These calculated values have been blurred a little, so none is exact.

The valence offset (film less substrate) for F-43m ZnS(110) on Ama2 Sr2SnS4(100), according to approximate r2SCAN+rVV10 with HSE06 band edges, is 0.21 eV.
The valence offset (film less substrate) obtained with approximate r2SCAN+rVV10 with HSE06 band edges for the CaBr2 (010) (Pnnm)/PbTe (100) (Fm-3m) heterointerface is about -2.83 eV.
Applied to the CaSc2O4 (001) (Pnma)/MnF2 (100) (P42/mnm) heterointerface, approximate r2SCAN+rVV10 with HSE06 band edges gives the valence offset (film less substrate) as about -0.2 eV.
What does approximate r2SCAN+rVV10 with HSE06 band edges give for the valence offset (film less substrate) of the NaTlO2 (10-14) (R-3m)/Si (111) (Fd-3m) heterointerface? about -1.7 eV.
We report the approximate r2SCAN+rVV10 with HSE06 band edges valence offset (film less substrate) for the Cu2SiSe3 (010) (Cc)/HfSe2 (0001) (P-3m1) heterointerface as about -0.19 eV.
Note that the approximate r2SCAN+rVV10 with HSE06 band edges valence offset (film less substrate) for F-43m BN(100) on R-3m TlBiS2(01-12) is -3.8 eV.
For the SrZn2P2 (0001) (P-3m1)/Mg2Si (111) (Fm-3m) heterointerface, the valence offset (film less substrate) expected from approximate r2SCAN+rVV10 with HSE06 band edges is -0.13 eV.
